| Formula | Space group | Functional | Remark | Result |
|---|---|---|---|---|
| Ca4Zr4O11 | P1, triclinic | ML-r²SCAN | - | r2SCAN gap without SOC 0.9 eV |
| Rb7In5H2 | Immm | ML-r²SCAN | - | free-carrier plasma energy without interband screening 1.3 eV |
| amorphous Sc55B26Ta11Ni8 | - | ML-r²SCAN | a learned potential made the glass | average coordination number 12 |
| SrLa4MgPt2O10 | P-1, triclinic | ML-r2SCAN + spin-orbit coupling | - | conduction-band spin splitting 0 meV |
| ScHfCoSi2 | C2/m | ML-r²SCAN | - | ωp,max 2.6 eV |
| Hf4As6SeS | Amm2, orthorhombic | ML-r²SCAN | - | theoretical density 9 g/cc |
| Tb2FeCoSi2 | Pmn21 | ML-r²SCAN | - | electronic DOS at the Fermi energy 0.52 per eV per atom |
| Sr8Pt2Au3 | C2/m | ML-r²SCAN | - | theoretical density 5.9 g/cc |
| Ca2LaAlTe4 | P2/m | ML-r2SCAN+rVV10 | - | universal anisotropy 1.2 |
| TbBi2O4Cl | P4/mmm | ML-r2SCAN shifted to the HSE06 gap | - | optical birefringence (λ → ∞) 0.08 |
| As2O3F2 | P-1, triclinic | ML-r2SCAN+U | - | universal anisotropy 2.8 |
| Sr4P2Te | Fd-3m | ML-r2SCAN+rVV10 | - | slope of Eg versus pressure 4 meV/GPa |